## CaCoF$_{5}$ [C2/m, #12]
ML-r²SCAN+U results
distance to the next conduction band of its spin: 0.04 eV

## Ti$_{10}$Ge$_{6}$C [P$\bar{3}$1m, #162]
ML-r2SCAN results
reflectance (650 nm): 50.0 %

## Ta$_{2}$CuV [Pmmm, #47]
ML-r2SCAN results
cohesive energy with spin-orbit coupling: 5.89 eV/atom

## ordered Sr$_{0.25}$Ca$_{1.75}$CdAsP [Cm, #8], at 300 K
ML-r²SCAN+rVV10 results
median speed (heat carriers): 2.50 km/s